These calculated values have been blurred a little, so none is exact.

Within the approximate r²SCAN+rVV10 with HSE06 band edges approximation, the CBM of SrCu₂O₂ relative to CuBSe₂ for the SrCu₂O₂ (101)/CuBSe₂ (101) interface takes the value 0.66 eV.
Result for the RuTe₂ (100)/BaHBr (001) interface, approximate r²SCAN+rVV10 with HSE06 band edges level, CBM of RuTe₂ relative to BaHBr: -2.08 eV.
Modelling the KNdTe₂ (10-11)/hexagonal CdSe (10-10) interface (remark: 4f levels left out) with approximate r²SCAN+rVV10 with HSE06 band edges, one finds that the CBM of KNdTe₂ relative to CdSe is about 0.83 eV.
The approximate r²SCAN+rVV10 with HSE06 band edges prediction for the CBM of Si₃N₄ relative to Bi₂Al₄O₉ of the hexagonal Si₃N₄ (10-10)/Bi₂Al₄O₉ (010) interface is about 3.56 eV.
For the CBM of InAs relative to ThOS for F-43m InAs(100) on P4/nmm ThOS(001), the approximate r²SCAN+rVV10 with HSE06 band edges value is about 0.09 eV.
For reference, the approximate r²SCAN+rVV10 with HSE06 band edges CBM of SiC relative to InPO₄ for the 4H SiC (11-20)/InPO₄ (011) interface is about 0.73 eV.
[approximate r²SCAN+rVV10 with HSE06 band edges] The CBM of As₂S₃ relative to MgTe₂ for the As₂S₃ (010)/MgTe₂ (110) interface is 0.3 eV.
What does approximate r²SCAN+rVV10 with HSE06 band edges give for the CBM of Hf₂N₂S relative to Bi₂Se₃ of the Hf₂N₂S (0001)/Bi₂Se₃ (0001) interface? about 1.40 eV.
For the La₂Si₂O₇ (011)/triclinic HfZrO₄ (001) [baddeleyite (001)] interface, the approximate r²SCAN+rVV10 with HSE06 band edges CBM of La₂Si₂O₇ relative to HfZrO₄ is about 2.53 eV.
Approximate r²SCAN+rVV10 with HSE06 band edges | the ferroelectric orthorhombic HfO₂ (210)/ScAl₃N₄ (010) [wurtzite (11-20)] interface | CBM of HfO₂ relative to ScAl₃N₄ | -0.35 eV
Density functional theory with approximate r²SCAN+rVV10 with HSE06 band edges puts the CBM of BaHBr relative to CaTe for the BaHBr (001)/CaTe (100) interface at 0.44 eV.
With exchange and correlation described by approximate r²SCAN+rVV10 with HSE06 band edges, the CBM of GaAs relative to WS₂ for the GaAs (110)/WS₂ (0001) interface is about 0.5 eV.
Here the CBM of Li₂ZrF₆ relative to La₂O₃ for P-31m Li2ZrF6(10-10) on P-3m1 La2O3(0001) is given by approximate r²SCAN+rVV10 with HSE06 band edges as about -0.7 eV.
Applied to the tetragonal ZrO₂ (001)/MnS (100) interface, approximate r²SCAN+rVV10 with HSE06 band edges gives the CBM of ZrO₂ relative to MnS as 0.2 eV.
When Fd-3m Ag2MoO4(110) on F-43m CdTe(110) is treated with approximate r²SCAN+rVV10 with HSE06 band edges, the CBM of Ag₂MoO₄ relative to CdTe is about 0.74 eV.
For a system consisting of the BaMgF₄ (010)/CaIn₂P₂ (10-10) interface, the approximate r²SCAN+rVV10 with HSE06 band edges CBM of BaMgF₄ relative to CaIn₂P₂ is 1.00 eV.
